Estimates for ideal, clean interfaces

According to ML-r²SCAN+rVV10, Fm-3m ScSb(100) on P63/mmc Hf3Al3C5(0001) has a work of separation of 1.84 J/m².

At the ML-r²SCAN+rVV10 level, the rhombohedral PdCoO₂(011̄2)/γ-AgI(110) interface (remark: this method failed a lab check: work of separation) shows a work of separation of 0.56 J/m².

According to ML-r²SCAN+rVV10, the cubic BAs(110)/cubic Ag₂O(100) interface has a work of separation of 2.28 J/m².

At the ML-r²SCAN+rVV10 level, Cmcm CrB(111) on Cmcm CaPtO3(010) (remark: this method failed a lab check: work of separation) shows a work of separation of 2.27 J/m².